Values estimated by a neural network

When Li7SbSe2 (I4/mmm) is calculated with ML-r2SCAN+rVV10, the predicted derivative of the smallest direct gap with respect to ln V is 0.39 eV. When Cmcm ZrSi2(021) on R-3m B6P(10-11) is calculated with ML-r2SCAN+rVV10, the shortest interatomic distance across the interface is 1.99 Å. When Ti2OTa2 (P4/mbm) is calculated with ML-r²SCAN, the worst-axis ρ_0λ is 17.1 ×10⁻¹⁶ Ω m². We ran ML-HSE06 on C38H34O2P2Pd (P-1) and found that its predicted band gap in the presence of spin-orbit coupling is 3.58 eV. We ran ML-r2SCAN shifted to the HSE06 gap on Mg2TeS4 (Fdd2) and found that its ideal solar cell efficiency for a 0.5 μm thick absorber with direct absorption only is 22.4 %. When InGeF3 (Cmcm) is calculated with ML-r2SCAN+rVV10 shifted to the HSE06 gap, the direct contribution to the absorption coefficient at 589 nm is 0.0 per μm. When FeV7S16 (Pm) is calculated with ML-r²SCAN, the absolute value of the spin polarization at E_F is 47.9 %. When C26H24Cl6In2As2 (P-1) is calculated with ML-r2SCAN+rVV10, the ΔE(VB1–VB2) is 0.063 eV. When RbCu(HMoO3)2 (Cmc21) (at 300 K) is calculated with ML-r2SCAN+U, the median phonon MFP for thermal transport is 6.7 nm. We ran ML-r2SCAN+rVV10 and r2SCAN on Ba3MgTe4 (Cmmm) and found that its wavenumber ν̃ of the most intense IR line is 103 cm-1. We ran ML-r²SCAN on BaCd3O4 (P-43m) and found that its largest piezoelectric energy harvesting (PEH) figure of merit is 14.81 GPa. When KFe(WO3)2 (R-3) is calculated with ML-r2SCAN+U shifted to the HSE06 gap, the predicted absorption edge offset above E_g is 0.168 eV. We ran ML-HSE06 on interstitial Sc in AlScO3 (Pnma) (remark: further charges may be stable) and found that its donor level (+/0) below E_c is 0.98 eV. We ran ML-r2SCAN+U on BaHf(PO4)2 (C2/m) and found that its phonon contribution to the Helmholtz free energy (T = 1000 K) is -193 meV per atom. When MgIrC2 (Cc) is calculated with ML-r²SCAN, the interband part of Im ε(ω) at a photon energy of 2 eV is 11.8. We ran ML-r2SCAN with HSE06 band edges on substitutional Al on the Sn site in TiSn7O16 (Immm) (under the most favorable growth conditions for the defect) (remark: further charges may be stable) and found that its energy of formation for net charge 0 with the electron chemical potential at the VBM is 2.03 eV.